Q: What does ML-r2SCAN+rVV10 give for amorphous 98SiO₂–2La₂O₃ (mol%) (remark: a learned potential made the glass)?
A: The mass density ρm is 2.39 g/cc.

Task: estimate the ML-r2SCAN+rVV10 result for amorphous Si67Co20Te13 oxide (remark: a learned potential made the glass).
Answer: mass density ρm 3.06 g/cc